Bi2Ru2O7 [Fd-3m], (100) surface by ML-r2SCAN → vacuum work function 4.31 eV
Mn5Sb4 [#87], (120) facet by ML-PBEsol → vacuum work function 4.61 eV
BaCu2Ga2 [#139], (116) facet by ML-r2SCAN → vacuum work function 3.02 eV
La3Mg2In9 [#71], (031) facet by ML-r2SCAN → vacuum work function 3.76 eV